Estimates, from a fitted model

# ML-estimated enthalpy of formation [eV/atom]; ML-estimated elastic modulus E [GPa]; ML-estimated thermal conductivity [W m⁻¹ K⁻¹]
KLuCs$_{2}$F$_{6}$, -3.59 44.6 1.22
La2BeO4, -3.54 164 3.04
ErAs$_{2}$, -1.02 117 6.6
CoHg2, 0.10 78 17.9
In₂SmB₅Se₃S₉, -0.72 38.4 1.50
Co$_{3}$Nb$_{6}$Na$_{5}$O$_{22}$, -2.46 133 1.94
Ba$_{4}$Nb$_{2}$K$_{2}$Cl$_{2}$O$_{17}$, -2.28 59 0.92
Mg$_{1.9}$Ga$_{0.1}$Ge, -0.34 95 3.29
PRu$_{3}$, -0.32 245 8.8
Tm$_{2}$Sb$_{17}$, -0.27 58 7.9
Au$_{21}$Ag$_{9}$ZrLu$_{2}$, -0.24 92 29.1
Ca$_{3}$SbAs, -1.23 66 1.74
K$_{2}$TeCl$_{4}$, -1.51 18.2 0.66
NiNaN, -0.14 88 10.3
Ru$_{2}$Y, -0.26 120 13.8
InNaF$_{4}$, -2.87 68 2.92
YbSe5, -0.77 30.5 3.88
Zr$_{7}$N$_{3}$ (P6$_{3}$mc), -1.28 201 15.6
HfAl$_{0.32}$Ge$_{2.68}$ (Pm$\bar{3}$m), -0.46 169 14.8
cesium dibromoiodide, -1.17 12.5 0.413
Ca3Ho2Zr3B6O21, -3.36 166 3.14
AlK, -0.01 18.6 6.9
iron(II) selenate, -1.18 82 3.57
In$_{10}$K$_{4}$S$_{17}$, -0.95 40.1 1.46